At the ML-r2SCAN+rVV10 level, Ca and Y on each other's sites in Ca₆Y₇Ga₃Te₁₉Se₂ (No. 146) (charge: 0) shows an antisite pair formation energy (nearby sites) of 0.20 eV. At the ML-r2SCAN meta-GGA level, Ga and In on each other's sites in Y5In11Ga2Cu2 (Pbam) (charge: 0) shows an antisite pair formation energy (nearby sites) of 0.06 eV. According to ML-r2SCAN meta-GGA, Au and Ni on each other's sites in NiAu₇ (No. 225) (charge: 0) has an antisite pair formation energy (nearby sites) of -0.02 eV. At the ML-r2SCAN+rVV10 level, In and Ag on each other's sites in AgIn₅S₈ (No. 5) (charge: 0) shows an antisite pair formation energy (nearby sites) of 0.32 eV. According to ML-r2SCAN meta-GGA, Ba and Te on each other's sites in BaTeO3 (P21/c) (charge: 0) has an antisite pair formation energy (nearby sites) of 3.36 eV. According to ML-r2SCAN meta-GGA, Ta and Ir on each other's sites in Y₇Ta₄Al₆Ir₈ (No. 123) (charge: 0) has an antisite pair formation energy (nearby sites) of 1.47 eV. At the ML-r2SCAN meta-GGA level, Co and U on each other's sites in UCo₅ (No. 166) (charge: 0) shows an antisite pair formation energy (nearby sites) of 1.54 eV. At the ML-r2SCAN meta-GGA level, Ge and V on each other's sites in V₃GeC (No. 63) (charge: 0) shows an antisite pair formation energy (nearby sites) of 4.48 eV. According to ML-r2SCAN meta-GGA, La and In on each other's sites in La3InO6 (Ia-3) (charge: 0) has an antisite pair formation energy (nearby sites) of -0.10 eV. At the ML-r2SCAN meta-GGA level, Tc and C on each other's sites in Tc₃C₂ (No. 194) (charge: 0) shows an antisite pair formation energy (nearby sites) of 6.17 eV. At the ML-r2SCAN meta-GGA level, Ni and Mn on each other's sites in Mn₃Ni (No. 194) (charge: 0) shows an antisite pair formation energy (nearby sites) of 0.29 eV. According to ML-r2SCAN meta-GGA, W and B on each other's sites in W₃CrB₄ (No. 44) (charge: 0) has an antisite pair formation energy (nearby sites) of 5.05 eV. At the ML-r2SCAN meta-GGA level, Li and Nb on each other's sites in LiNb₃Se₈ (No. 14) (charge: 0) shows an antisite pair formation energy (nearby sites) of 1.62 eV. At the ML-r2SCAN meta-GGA level, Al and Ni on each other's sites in Nb₂Al₁₆InNi₈Au₆ (No. 139) (charge: 0) shows an antisite pair formation energy (nearby sites) of 0.94 eV. According to ML-r2SCAN meta-GGA, Hf and Sn on each other's sites in Hf3SnO8 (I-42m) (charge: 0) has an antisite pair formation energy (nearby sites) of 0.14 eV. At the ML-r2SCAN+rVV10 level, Cd and Zn on each other's sites in MgZnCdGe₂P₆ (No. 10) (charge: 0) shows an antisite pair formation energy (nearby sites) of 0.09 eV.